Surrogate-model predictions

According to ML-r2SCAN+rVV10, Co2AlSi2(0001)/Ni3N(0001) has a work of separation W_sep of 4.27 J/m^2.
According to ML-r2SCAN+rVV10, InAs(110)/BaTiF6(01-12) has a work of separation W_sep of 0.26 J/m^2.
According to ML-r2SCAN+rVV10, FeRh(100)/LaAsTe(101) (remark: this method failed a lab check: work of separation) has a work of separation W_sep of 2 J/m^2.
At the ML-r2SCAN+rVV10 level, Imm2 Cu2SnTe3(121) on Pnma GdScO3(110) (remark: this method failed a lab check: work of separation) shows a work of separation W_sep of 0.76 J/m^2.
At the ML-r2SCAN+rVV10 level, V(110)/rock salt-type MgO(110) (remark: this method failed a lab check: a work of adhesion's change between two substrates) shows a work of separation W_sep of 2.86 J/m^2.
At the ML-r2SCAN+rVV10 level, ThIr5(0001)/Ta3AlC2(0001) shows a work of separation W_sep of 6.65 J/m^2.
At the ML-r2SCAN+rVV10 level, PtCoO2(01-12)/NbIr3(100) shows a work of separation W_sep of 3.72 J/m^2.
At the ML-r2SCAN+rVV10 level, Pd2B(101)/Hf3Al3C5(0001) shows a work of separation W_sep of 3.38 J/m^2.